Sr₃TaAs₃O in Pnma, no. 62 by ML-r²SCAN+rVV10 => energy separation between the two highest valence bands 0.002 eV
C10H13BiN2O2 in P-1 by ML-r²SCAN+rVV10 => energy separation between the two highest valence bands 0.056 eV